Rough figures, taken from calculations and perturbed at random.

The approximate HSE06 data give the (2+/+) thermodynamic transition level above the valence band edge for Ti on Mg's site next to interstitial H in MgO (Fm-3m) as about 3.7 eV.
Note that the approximate HSE06 (−/2−) thermodynamic transition level above the valence band edge for Ta on Mo's site next to a vacancy of S in 2H-MoS2 (P63/mmc) is 1.3 eV.
The approximate PBE0 data give the (2−/4−) thermodynamic transition level above the valence band edge for the Ga_Hf–Ta_Hf pair in HfZrO4 (Pc, an ordered alloy) (remark: some electrons of Ga_Hf–Ta_Hf(-4) may be the host's own; the host may rearrange around Ga_Hf–Ta_Hf(-4)) as 5.8 eV.
We report the approximate HSE06 (+/0) thermodynamic transition level above the valence band edge for the Va_Zr–H_i pair in HfZrO4 (Pc, an ordered alloy) (remark: the host may rearrange around v_Zr–H_i(+1); the host may rearrange around v_Zr–H_i(0)) as 1.4 eV.
Within approximate r2SCAN, the (−/3−) thermodynamic transition level above the valence band edge for the Cu_Ga–Va_As pair in GaAs (remark: the host may rearrange around Cu_Ga–v_As(-3)) comes to about 1.0 eV.
The approximate HSE06 result for the (+/0) thermodynamic transition level above the valence band edge of the Hf_Y–Va_O pair in cubic Y2O3 is about 4.83 eV.
Turning to the Al_Hf–Mg_Hf pair in monoclinic HfO2 (P21/c) (remark: the host may rearrange around Al_Hf–Mg_Hf(0); the host may rearrange around Al_Hf–Mg_Hf(-1)), the approximate r2SCAN (0/−) thermodynamic transition level above the valence band edge amounts to 0.23 eV.
The approximate HSE06 (2+/0) thermodynamic transition level above the valence band edge for the N_O–Si_La pair in hexagonal La2O3 is 2.61 eV.
For the C_Si–Te_Si pair in Si, approximate HSE06 gives the (+/0) thermodynamic transition level above the valence band edge as about 0.35 eV.
If approximate HSE06 is used for Sc on Al's site next to Ti on Al's site in wurtzite AlN (P63mc), the resulting (+/0) thermodynamic transition level above the valence band edge is about 3.55 eV.
In this work, the (+/0) thermodynamic transition level above the valence band edge for the La_Hf–Mg_Hf pair in polar orthorhombic HfO2 (Pca21) (remark: the host may rearrange around La_Hf–Mg_Hf(+1)) at the approximate HSE06 level is about 0.55 eV.
